Machine-learning estimates, not calculations

RbO(001) (Immm) with a NiFe₂O₄(100) (Imma) [spinel (110)] overlayer / ML-estimated r2SCAN+rVV10 / interfacial work of separation: 0.7 J/m²
YIr₂(111) (Fd3̄m) with a W(100) (Im3̄m) overlayer / ML-estimated r2SCAN+rVV10 / interfacial work of separation: 4.61 J/m²
BaSb₂O₆(112̄0) (P3̄1m) with a VB(010) (Cmcm) overlayer / ML-estimated r2SCAN+rVV10 (remark: this method failed a lab check: work of separation) / interfacial work of separation: 3.74 J/m²
ZnAl₂S₄(110) (Fd3̄m) with a Ru(0001) (P6₃/mmc) overlayer / ML-estimated r2SCAN+rVV10 (remark: this method failed a lab check: work of separation) / interfacial work of separation: 1.79 J/m²
Pnma MoGe2(001) on P4/mbm Hf3Ge2(100) / ML-estimated r2SCAN+rVV10 / interfacial work of separation: 3.44 J/m²
Co₂MnAl(100) (Fm3̄m) with a BaMoO₃(100) (Pm3̄m) overlayer / ML-estimated r2SCAN+rVV10 / interfacial work of separation: 4.08 J/m²
Ca₂PI(0001) (R3̄m) with a Li₃As(101̄0) (P6₃/mmc) overlayer / ML-estimated r2SCAN+rVV10 / interfacial work of separation: 0.31 J/m²
SiO₂(001) (I4̄2d) with a ZrN(100) (Fm3̄m) overlayer / ML-estimated r2SCAN+rVV10 (remark: this method failed a lab check: work of separation) / interfacial work of separation: 1.72 J/m²
Bi(0001) (R3̄m) with a BaMoO₃(100) (Pm3̄m) overlayer / ML-estimated r2SCAN+rVV10 / interfacial work of separation: 0.8 J/m²
CuAl(101̄) (C2/m) with a Ti₂GaN(0001) (P6₃/mmc) overlayer / ML-estimated r2SCAN+rVV10 / interfacial work of separation: 3.67 J/m²
Im-3m Fe(111) on P63/mcm Ta5N6(0001) / ML-estimated r2SCAN+rVV10 / interfacial work of separation: 2.68 J/m²
Zn(0001)–Sr-ended orthorhombic perovskite-type SrHfO₃(101) interface / ML-estimated r2SCAN+rVV10 (remark: this method failed a lab check: a work of adhesion's change between two substrates) / interfacial work of separation: 0.91 J/m²